Zn$_{5}$Ca$_{3}$ (Cmcm) by ML-r2SCAN → v$_{F}$,rms 4.69 ×10⁵ m/s
CeTe$_{3}$ (P321) by ML-r²SCAN+rVV10 → v$_{F}$,rms 2.13 ×10⁵ m/s
V3Fe4SnP7 (P-4m2) by ML-r2SCAN → v$_{F}$,rms 2.28 ×10⁵ m/s
SnGa$_{4}$Pt$_{3}$Sr$_{2}$ (P$\bar{4}$m2) by ML-r2SCAN → v$_{F}$,rms 6.17 ×10⁵ m/s
Ga$_{4}$Pd$_{3}$NiCa$_{2}$ (P$\bar{4}$m2) by ML-r2SCAN → v$_{F}$,rms 5.90 ×10⁵ m/s
AlIn$_{2}$Mg (Fm$\bar{3}$m) by ML-r2SCAN → v$_{F}$,rms 14.3 ×10⁵ m/s
Ga$_{2}$RuMg$_{3}$ (Immm) by ML-r2SCAN → v$_{F}$,rms 6.45 ×10⁵ m/s
CoTaB$_{3}$ (Cmcm) by ML-r2SCAN → v$_{F}$,rms 4.59 ×10⁵ m/s
PdSn$_{2}$Cr$_{2}$Ba$_{4}$Se$_{7}$ (P2/m) by ML-r²SCAN+rVV10 → v$_{F}$,rms 3.09 ×10⁵ m/s
Zn$_{8}$Pt$_{2}$Mn (Immm) by ML-r2SCAN → v$_{F}$,rms 6.19 ×10⁵ m/s
Pt$_{15}$Zn$_{4}$Mn$_{5}$ (Cmmm) by ML-r2SCAN → v$_{F}$,rms 3.78 ×10⁵ m/s
Lu$_{5}$Ge$_{3}$O (I4/mcm) by ML-r2SCAN → v$_{F}$,rms 2.67 ×10⁵ m/s
SnNi$_{5}$Y$_{12}$ (Immm) by ML-r2SCAN → v$_{F}$,rms 1.71 ×10⁵ m/s
PtPdIr$_{4}$Al$_{4}$ (R3m) by ML-r2SCAN → v$_{F}$,rms 6.38 ×10⁵ m/s
Sc4Pd2C (Fd-3m) by ML-r2SCAN → v$_{F}$,rms 1.71 ×10⁵ m/s
ZnTi$_{2}$Hf (P4/mmm) by ML-r2SCAN → v$_{F}$,rms 2.35 ×10⁵ m/s